Machine-learning estimates, not calculations

P-4m2 InGaAs2(112) [zincblende (110)] on I-42d CuInSe2(110) / estimated r²SCAN+rVV10 / work of separation: 1.26 J/m²
TmTl (111)/Cr3C (010) stack / estimated r²SCAN+rVV10 / work of separation: 3.53 J/m²
Pnma TiSi(110) on Pnma ZrGe(001) / estimated r²SCAN+rVV10 / work of separation: 2.57 J/m²
NbGa3 (001)/Nb3Au (111) stack / estimated r²SCAN+rVV10 / work of separation: 3.39 J/m²
AlInP2 (100) [zincblende (110)]/SrCN2 (11-20) stack / estimated r²SCAN+rVV10 / work of separation: 1.1 J/m²
MoP (10-10)/Ta2Si (211) stack / estimated r²SCAN+rVV10 / work of separation: 3.36 J/m²
CuMnAs (100)/ScS (100) stack / estimated r²SCAN+rVV10 / work of separation: 1.27 J/m²
NbRu (101)/cubic TaN (100) stack / estimated r²SCAN+rVV10 / work of separation: 4.06 J/m²
YRh2 (111)/MgB2 (10-10) stack / estimated r²SCAN+rVV10 / work of separation: 3.7 J/m²
hexagonal CdS (0001)A/SrCaGe (001) stack / estimated r²SCAN+rVV10 / work of separation: 1.41 J/m²
Fm-3m LaH2(110) on P-6m2 WC(10-10) / estimated r²SCAN+rVV10 / work of separation: 2.44 J/m²
Pr2O2Te (103)/Mg2Si (110) stack / estimated r²SCAN+rVV10 / work of separation: 1.07 J/m²